Surrogate-model predictions

Compound & Theory & Remark & Work of separation [J/m²] \\
\hline
Pt₃Te₄(0001)/TaN(101̄1) (P6̄2m) interface & ML-estimated r2SCAN+rVV10 & - & 1.08 \\
PtTe₂(0001)/HfW₂(111) interface & ML-estimated r2SCAN+rVV10 & - & 2.59 \\
CoSn₂(101)/LiI(100) interface & ML-estimated r2SCAN+rVV10 & this method failed a lab check: work of separation & 0.25 \\
Pd₄Se(001)/La₂Sn₂O₇(100) interface & ML-estimated r2SCAN+rVV10 & this method failed a lab check: work of separation & 2.03 \\
Pd₃S(001)/BeSe(110) interface & ML-estimated r2SCAN+rVV10 & this method failed a lab check: work of separation & 0.99 \\
I4/mcm Hf2Si(001) on Fm-3m NaF(100) & ML-estimated r2SCAN+rVV10 & this method failed a lab check: work of separation & 0.77 \\
LaPt₂(111)/Pt(100) interface & ML-estimated r2SCAN+rVV10 & - & 4.36 \\
P6/mmm YGa2(0001) on Pnma Ru2Si(100) & ML-estimated r2SCAN+rVV10 & - & 4.25 \\
Y(0001)/Si-terminated A15-type Mo₃Si(110) & ML-estimated r2SCAN+rVV10 & this method has passed no lab check, and failed one on pairs that react & 3.18 \\
Pnma PtSi(100) on P6/mmm VB2(10-12) & ML-estimated r2SCAN+rVV10 & - & 3.34 \\
CoPt(001)/ZrB₂(101̄1) interface & ML-estimated r2SCAN+rVV10 & - & 4.2 \\
ScNiSb(100)/NbRuSb(100) interface & ML-estimated r2SCAN+rVV10 & - & 3.72 \\
WSi₂(110)/MgPd(100) interface & ML-estimated r2SCAN+rVV10 & - & 3.31 \\
Ta₂Ni(110)/AuSn(101̄1) interface & ML-estimated r2SCAN+rVV10 & - & 3.59 \\
BaNb₇O₉(001)/CoSi(100) interface & ML-estimated r2SCAN+rVV10 & - & 1.96 \\
Zr₅Ge₃(0001)/TiAl(110) interface & ML-estimated r2SCAN+rVV10 & - & 2.87 \\
Nb₃B₄(001)/MnAs(101̄0) interface & ML-estimated r2SCAN+rVV10 & - & 2.78 \\
Zr(0001)/KMgF₃(100) interface & ML-estimated r2SCAN+rVV10 & this method failed a lab check: work of separation & 0.84 \\
WN(0001)/Ar(111) interface & ML-estimated r2SCAN+rVV10 & this method failed a lab check: work of separation & 0.38 \\
Bi(0001)/ScGe(010) interface & ML-estimated r2SCAN+rVV10 & - & 0.84 \\
HgIn(011̄2)/Ba₂ZnBi₂(010) interface & ML-estimated r2SCAN+rVV10 & this method failed a lab check: work of separation & 0.92 \\
SrSn₂As₂(0001)/TmMg(100) interface & ML-estimated r2SCAN+rVV10 & - & 1.98 \\
TiN(100)/NbC(100) interface & ML-estimated r2SCAN+rVV10 & - & 1.27 \\
Hf₂S(0001)/Ru(0001) interface & ML-estimated r2SCAN+rVV10 & - & 5.18 \\